Estimated by a model fitted to DFT

monoclinic HfO2, C on Hf's site next to Se on O's site / ML-predicted HSE06 / binding energy of the complex formed via C_Hf(0) + Se_O(+2) → C_Hf–Se_O(+2) 2.97 eV